Estimates, from a fitted model

# ML-estimated fundamental band gap [eV]; ML-estimated high-frequency dielectric constant
sodium mercury iodide (Na2HgI4): 2.84, 3.71
Rb2AgH2I: 3.68, 3.44
thulium terbium lutetium sulfide (Tm3Tb2LuS9): 2.12, 6.5
thallium sulfide (Tl2S3): 1.67, 7.7
H3BaMnN3: 1.70, 4.56
indium gallium silver selenide (In0.81Ga0.19AgSe2): 1.38, 7.3
SrZnMgN4W: 2.67, 5.3
titanium copper selenide (TiCu3Se4): 1.44, 7.0
Bi2S0.64Se2.36: 0.41, 19.6
dysprosium thallium chloride (Dy0.95Tl0.05Cl3): 5.39, 3.29
rubidium titanium bismuth oxide (RbTi2BiO6): 3.26, 5.1
B1.4H15C12.6N (#14): 3.05, 3.01
SbCuAs2Se6: 1.04, 12.5
silver mercury indium sulfide (AgHg2InS4): 1.10, 7.2
Ca2Co2Se2O3: 1.10, 6.3
Al2SiPbSe6: 2.29, 7.0
Ge0.61Sn0.39O2: 4.05, 3.75
Fe4Pt(SeO3)4: 2.38, 4.50
magnesium manganese fluoride (MgMn2F6): 8.84, 2.01
lithium chromium copper oxide (LiCr2CuO4): 2.88, 5.4
NaCa4(GaN2)3: 2.79, 5.1
zinc scandium rubidium selenide (ZnScRbSe3) (#63): 2.05, 5.6
rubidium cesium bromide (Rb0.75Cs0.25Br): 6.81, 2.43
Ge0.6Sr0.4S: 2.18, 6.7
Na0.9Er0.1SnAsS4: 2.12, 5.8
cesium samarium iron telluride (CsSmFeTe3): 0.73, 7.0
Sm2B2MoO9: 3.44, 3.73
sodium cadmium antimonide (NaCdSb): 0.50, 12.8
Ba0.95Ni0.05NaSbO3: 2.73, 3.65
ZnMg3(TeI2)2: 3.40, 4.52
BaSe4SnTl2: 1.51, 7.5
Sc0.99Ta2Bi0.01NO5: 2.66, 5.6